Machine-learning estimates, not calculations

ML-predicted r2SCAN+rVV10 run on RbF(100) on Te2SO7(010) finished: work of separation = 0.1 J/m²
ML-predicted r2SCAN+rVV10 run on Ti(10-11) on ScSi(111) finished: work of separation = 3.2 J/m²
ML-predicted r2SCAN+rVV10 run on Nb2AlC(0001) on Ta3B2(100) finished: work of separation = 5.1 J/m²
ML-predicted r2SCAN+rVV10 run on InS(010) on SnTe(111) finished: work of separation = 0.5 J/m²
ML-predicted r2SCAN+rVV10 run on Pb(111) on NbN(001) (rock salt structure) (remark: this method has passed no lab check, and failed one on pairs that react) finished: work of separation = 1 J/m²
ML-predicted r2SCAN+rVV10 run on Na2S(110) on Si(110) finished: work of separation = 1 J/m²
ML-predicted r2SCAN+rVV10 run on Cr(100) on Ba2BiSbO6(10-14) (remark: this method failed a lab check: work of separation) finished: work of separation = 2.2 J/m²
ML-predicted r2SCAN+rVV10 run on Sc(0001) on LaGaO3(010) (orthorhombic perovskite structure) (remark: this method failed a lab check: a work of adhesion's change between two substrates) finished: work of separation = 4.8 J/m²
ML-predicted r2SCAN+rVV10 run on P63/mcm Sc5Si3(0001) on Fm-3m Ag(111) finished: work of separation = 2.2 J/m²
ML-predicted r2SCAN+rVV10 run on InF3(0001) on MgPdF6(0001) finished: work of separation = 0.8 J/m²
ML-predicted r2SCAN+rVV10 run on Pnma CoB(001) on Fm-3m HfO2(111) (remark: this method failed a lab check: work of separation) finished: work of separation = 1.5 J/m²
ML-predicted r2SCAN+rVV10 run on PtCoO2(0001) on bcc W(100) finished: work of separation = 7.1 J/m²
ML-predicted r2SCAN+rVV10 run on Nb(110)/In2O3(0001) (corundum type) (remark: this method failed a lab check: a work of adhesion's change between two substrates) finished: work of separation = 3.5 J/m²
ML-predicted r2SCAN+rVV10 run on CaTi2O4(001) on K2PtCl6(100) (remark: this method failed a lab check: work of separation) finished: work of separation = 1.7 J/m²
ML-predicted r2SCAN+rVV10 run on R-3m LiPb(11-20) on I4/mmm Bi2O2Se(103) (remark: this method failed a lab check: work of separation) finished: work of separation = 0.9 J/m²
ML-predicted r2SCAN+rVV10 run on Ta3Al2C(100) on BaSiF6(10-10) (remark: this method failed a lab check: work of separation) finished: work of separation = 0.8 J/m²
ML-predicted r2SCAN+rVV10 run on CuMnAs(001) on Li(100) finished: work of separation = 2.1 J/m²
ML-predicted r2SCAN+rVV10 run on CoSi2(110) on Mo3B2(100) finished: work of separation = 4.2 J/m²
ML-predicted r2SCAN+rVV10 run on V3Sb(100) on Mo5Si3(100) finished: work of separation = 4.4 J/m²
ML-predicted r2SCAN+rVV10 run on VNi3(001) on IrO2(110) finished: work of separation = 4.5 J/m²
ML-predicted r2SCAN+rVV10 run on NiSi2(111) on CaSb2O6(11-20) (remark: this method failed a lab check: work of separation) finished: work of separation = 2.5 J/m²
ML-predicted r2SCAN+rVV10 run on NbSe2(0001) on ilmenite-type CaSnO3(0001) (remark: this method failed a lab check: work of separation) finished: work of separation = 0.5 J/m²
ML-predicted r2SCAN+rVV10 run on hexagonal BN(0001) on SrSe(100) finished: work of separation = 0.3 J/m²
ML-predicted r2SCAN+rVV10 run on Pd2Si(11-21) on CuInTe2(110) (remark: this method failed a lab check: work of separation) finished: work of separation = 1.2 J/m²